ML-r2SCAN meta-GGA predicts that cubic FePdTa6 (space group Pm-3, no. 200) has a mean sound speed of 2.89 km/s.

ML-r²SCAN+U gives tetragonal B2CsMo4O15Sn (space group P4/mmm, no. 123) a mean sound speed of 4.44 km/s.

ML-r²SCAN+U predicts that monoclinic FeKO8W2 (space group C2/m, no. 12) has a mean sound speed of 2.34 km/s.

ML-r2SCAN meta-GGA gives rhombohedral Mg9SrY2 (space group R-3m, no. 166) a mean sound speed of 3.48 km/s.

ML-r²SCAN+rVV10 predicts that Ge8H4O6Th (space group C2/c) has a mean sound speed of 2.05 km/s.

ML-r2SCAN meta-GGA predicts that tetragonal AuHf2Zn3 (space group P4mm, no. 99) has a mean sound speed of 2.39 km/s.

ML-r2SCAN meta-GGA gives tetragonal O2SbY2 (space group I4/mmm, no. 139) a mean sound speed of 2.88 km/s.

ML-r2SCAN meta-GGA gives tetragonal Ag2AlCa2Ga4Mg (space group I-4, no. 82) a mean sound speed of 2.68 km/s.

ML-r2SCAN meta-GGA predicts that Tb2InGe2 (space group P4/mbm) has a mean sound speed of 2.36 km/s.

ML-r2SCAN meta-GGA gives triclinic AgAu6Ga (space group P-1, no. 2) a mean sound speed of 1.23 km/s.

ML-r2SCAN meta-GGA predicts that monoclinic Al5Au2WZr (space group Pm, no. 6) has a mean sound speed of 3.17 km/s.

ML-r2SCAN meta-GGA predicts that tetragonal CuMg8 (space group I4/mmm, no. 139) has a mean sound speed of 3.04 km/s.